Approximate values from a learned model for real and hypothetical materials (not first-principles results)

With ML-r2SCAN with HSE06 band edges, we obtain for a $\mathrm{C_{N}}$ center in pyrite-type SiN$_{2}$ (remark: further charges may be stable) a transition level above valence band (0/-1) of 1.13 eV.
With ML-DFT-HSE06, we obtain for a $\mathrm{Pd_{Sc}}$ center in Y$_{5}$ScN$_{6}$ in C2/m, monoclinic (remark: further charges may be stable) a transition level above valence band (0/-1) of 0.54 eV.
Calculations on a $\mathrm{Mg_{Te}}$ center in zinc-blende MgTe with ML-r2SCAN+rVV10 with HSE06 band edges (remark: further charges may be stable) yield a transition level above valence band (0/-1) of 2.70 eV.
With ML-DD-RSH-CAM, we obtain for a $\mathrm{Li_{Sr}}$ center in SrHgF$_{4}$ in I4$_{1}$/a, tetragonal (remark: further charges may be stable) a transition level above valence band (0/-1) of 3.25 eV.
Calculations on a $\mathrm{N_{O}}$ center in AlBO$_{3}$ in R$\bar{3}$c, rhombohedral with ML-r2SCAN with HSE06 band edges (remark: further charges may be stable) yield a transition level above valence band (0/-1) of 3.53 eV.
Calculations on a $\mathrm{Si_{O}}$ center in SiO$_{2}$ in I$\bar{4}$2d, tetragonal with ML-r2SCAN with HSE06 band edges (remark: further charges may be stable) yield a transition level above valence band (0/-1) of 6.03 eV.
Calculations on a $\mathrm{Cs_{Se}}$ center in Cs$_{2}$WSe$_{2}$S$_{2}$ in Pnma, orthorhombic with ML-DFT-HSE06 (remark: further charges may be stable) yield a transition level above valence band (0/-1) of 2.37 eV.
With ML-r2SCAN with HSE06 band edges, we obtain for a $\mathrm{N_{S}}$ center in Cu$_{2}$Ga$_{2}$SeS$_{3}$ in C2, monoclinic (remark: further charges may be stable) a transition level above valence band (0/-1) of 0.29 eV.